crystal  method  interface dipole (ID) [eV]
tricalcium tungstate (010) (P2<sub>1</sub>/c) grown on gold(I) bromide (001) (P4<sub>2</sub>/ncm)  ML-r²SCAN+rVV10  0.01